Within ML-HSE06, amorphous germanium-silicon-selenium (34 at.% Ge, 15 at.% Si and 51 at.% Se) (remark: a learned potential made the glass) is found to have an estimated band gap E_g excluding band-tail states of 2.00 eV.
hexagonal WSe2 (0001) covered by cubic PbS (111) was studied in ML-r2SCAN+rVV10 with HSE06 band edges, where its hole barrier from PbS into WSe2 equals 0.98 eV.
Ga2Ir3Hf (P4/mmm) was studied in ML-r2SCAN, where its formation energy from the elements equals -0.70 eV per atom.
Within ML-r2SCAN+rVV10 with HSE06 band edges, cubic Si (111) covered by cubic antiperovskite Sr3BiN (110), fit 2 is found to have a hole barrier from Sr3BiN into Si of 0.45 eV.
amorphous Bi51Si49 oxide was studied in ML-r2SCAN+rVV10 (remark: a learned potential made the glass), where its Young's modulus E equals 56 GPa.
Within ML-r2SCAN+rVV10, WNb3S8 (Imm2) is found to have an estimated band gap E_g of 0.00 eV.
Within ML-PBEsol, the ZnPo (010) surface (Pnnm) is found to have a VBM depth below vacuum of 4.82 eV.
TiPbCa2O6 (Cmc21) was studied in ML-r2SCAN, where its formation energy from the elements equals -2.65 eV per atom.
Within ML-r2SCAN, the (110) surface of BeCo3 (Fm-3m) is found to have an adsorption energy E_ads of H at the r2SCAN level of -0.66 eV.
Within ML-r2SCAN+rVV10, ordered Cs1.5Rb0.5CeSe3 (C2/m) is found to have an estimated band gap E_g of 1.09 eV.
VInKCl6 (P-31c) was studied in ML-r2SCAN+U+rVV10, where its estimated band gap E_g equals 2.15 eV.
WPtCuO6 (Pc) (300 K) was studied in ML-r2SCAN, where its k_L (no isotope scattering) equals 8.6 W m⁻¹ K⁻¹.
Cs2NaSbSe4 (I-42m) was studied in ML-r2SCAN+rVV10, where its electron effective mass m* equals 0.77 m0.
Within ML-HSE06, the (10-2) surface of Y3W2SbO12 (P2) (from the bulk band edges) is found to have a VBM depth below vacuum of 6.46 eV.
Within ML-r2SCAN, the (010) surface of La4Au2O9 (Pbcn) is found to have a VBM depth below vacuum of 4.64 eV.
the Ge/GaAs0.6875P0.3125 interface grown on GaAs(001) was studied in ML-HSE06 + SOC (remark: this method failed a lab check), where its hole barrier from Ge into GaAs0.6875P0.3125 equals 0.65 eV.